Neural-network predictions for known or invented materials (not first-principles results):

trigonal Au3Ba4Ra2Sb3 in No. 164 by ML-r2SCAN+rVV10 => elastic shear modulus 18 GPa